# Surrogate-model predictions (not first-principles results)

V₂B₃(010)/AcBr₃(10-11) | ML-r2SCAN+rVV10 with HSE06 band edges (remark: this method failed a lab check) | electron barrier height: 1.21 eV
(Pa,Be)Ox-inserted amorphous SiO₂/HfO₂ (inserted cations: 75% Pa, 25% Be) | ML-r²SCAN (remark: a learned potential made the glass; this method failed a lab check; the HfO2 is largely crystalline) | ΔVT: -0.141 V
amorphous Al45Ti38Si17 oxide | ML-HSE06 (remark: a learned potential made the glass) | estimated bandgap energy with band tails included: 4.30 eV
Fe1 Si15 Ta3 V3 (C2, #5), (001) face | an ML model of the study of adsorption in HSE06 (starting from r2SCAN's structures) | HSE06 ΔE_ads(H): -0.45 eV
interface of β-In₀.₂₅Ga₁.₇₅O₃ with β-In₀.₅Ga₁.₅O₃ on a (010) β-Al₀.₅Ga₁.₅O₃ substrate | an ML model of a dielectric-dependent hybrid with spin–orbit coupling (remark: this method failed a lab check) | Ec(β-In₀.₅Ga₁.₅O₃) - Ec(β-In₀.₂₅Ga₁.₇₅O₃): -0.29 eV
Al5 Ga2 Ge2 Mg2 Sb11 (P222₁, #17) | ML-r2SCAN+rVV10 | average LTC at 300 K excluding isotope scattering, from r2SCAN Boltzmann transport calculations: 15.7 W/mK
Zr(0001)/Ca₂Si(001) | ML-r2SCAN+rVV10 with HSE06 band edges (remark: this method failed a lab check) | electron barrier height: 0.39 eV
Cu7 Pa1 Si7 Te25 Tl10 (P222₁, #17) | ML-r2SCAN+rVV10 | shear elastic modulus: 14.6 GPa
Cr1 In1 Te3 (Cmc2₁, #36), vacant chromium site | ML-HSE06 (remark: further charges may be stable) | donor level (+1/0) above Ev: 0.04 eV
Ba1 Gd4 La1 O7 (C2, #5) | ML-HSE06 | clamped-ion dielectric permittivity ε(∞): 6.40
La3 Lu1 Mg1 S7 (P6₃, #173) | ML-r²SCAN | effective mass of holes: 1.13 m_e
monolayer WS2 on Td-MoTe2 | ML-r2SCAN+rVV10 with HSE06 band edges (remark: this method failed a lab check) | electron barrier height: 0.95 eV
In1 Li1 O4 Pb1 (P4₃22, #95), (110) face | ML-r2SCAN+rVV10 | surface energy per unit area: 1.08 J/m2
Ag6 Al2 Ir1 Zn1 (I-42m, #121) | ML-r²SCAN | estimated bandgap: 0.00 eV
Al1 Zr1 (R-3m, #166), (0001) face | ML-r²SCAN | hydrogen adsorption energy calculated with the r²SCAN functional: -0.78 eV
S2 Se1 Tl4 (Cmcm, #63) | ML-r2SCAN+rVV10 | estimated bandgap: 0.05 eV
Ca6 Se1 Te5 (P-42₁m, #113) | ML-DD-r2SCANH with spin-orbit coupling | estimated bandgap: 2.87 eV
(Bi,Pb)Ox-inserted amorphous SiO₂/HfO₂ (inserted cations: 75% Bi, 25% Pb) | ML-r²SCAN (remark: a learned potential made the glass; this method failed a lab check; the HfO2 is largely crystalline) | ΔVT: -0.777 V
Li3Co4Al (Im-3m), (211) surface | ML-r²SCAN | work function: 3.22 eV
Zn5Al4S11 (P1), Al on S's site | ML-r2SCAN with HSE06 band edges (remark: further charges may be stable) | acceptor level (0/−1) above Ev: 2.90 eV
Mg1 O3 Si1 (P2₁/c, #14), hydrogen interstitial | an ML model of the study of a defect (r2SCAN, against HSE06's band edges) (remark: further charges may be stable) | E_form (mid-gap Fermi level, growth conditions favoring the defect): 1.27 eV
P2 S3 Sc6 (C2/m, #12) | ML-r²SCAN | compression modulus: 91 GPa
a-Sb-As-S-Se (25 at.% As, 22 at.% S and 17 at.% Se, balance Sb) | ML-r2SCAN with HSE06's shift (remark: a learned potential made the glass; this method failed a lab check) | estimated Tauc band gap: 0.94 eV
Be1 Br4 Ge1 (Cmcm, #63) | ML-r2SCAN+rVV10 | me*: 0.66 m_e